Q: What does ML-hybrid DFT (HSE06) give for Ga17.6Al17.6Ti3.9O60.8 glass (remark: a learned potential made the glass)?
A: The estimated electronic band gap taking tail states into account is 4.55 eV.

Task: estimate the ML-r2SCAN+rVV10 result for a copper(100) (Fm-3m)/Ti4O5(100) (I4/m) junction (remark: this method failed a lab check).
Answer: work of separation per unit area 2.20 J m-2

Task: estimate the ML-r2SCANh result for copper(II) stannate (CuSnO3) in Cmmm.
Answer: E_form -1.32 eV/atom

Task: estimate the ML-r2SCAN+rVV10 result for Dy3Si4Sr in Pmmn.
Answer: shear modulus G 57 GPa

Q: What does ML-DFT (r2SCAN) give for the (201) surface of NbVO5 in Pnma (from the bulk band edges)?
A: The valence band maximum below the vacuum level is 8.93 eV.

Task: estimate the ML-hybrid DFT (HSE06) result for AgLaSe3Sr in Cmcm.
Answer: high-frequency dielectric constant ε_∞ 6.29

Q: What does ML-DFT (r2SCAN) give for Ir3Ni2Pt6Si8Sr5 in Pm?
A: The bulk modulus is 124 GPa.

Task: estimate the ML-GW (G₀W₀@r2SCAN) result for CuH16C6N12 in P-1.
Answer: estimated electronic band gap 3.86 eV